Estimates from a network trained on simulations for real and hypothetical materials:

Rb2Pd(BrO3)6 (R-3), at 300 K by ML-r2SCAN → isotopically pure lattice thermal conductivity 1.0 W/(m K)
Sc2(CN2)3 (R-3c), Zn on Sc's site by ML-r2SCAN with HSE06 band edges (remark: further charges may be stable) → transition level above valence band (0/-1) 1.1 eV
melt-quenched amorphous Ga₄₀Te₅₄Se₆ by ML-r2SCAN with HSE06's shift (remark: a learned potential made the glass; this method failed a lab check) → estimated Tauc gap 1.0 eV
amorphous B52Ti48 oxide by ML-r2SCAN+rVV10 (remark: a learned potential made the glass) → Young's modulus 72 GPa